a-Si0.57B0.28Ge0.15O1.86 by ML-r²SCAN (remark: a learned potential made the glass) → DC dielectric constant 3.94
Rb2(SeH)I (P21/m) by ML-r2SCAN+rVV10 → bulk elastic modulus 12.2 GPa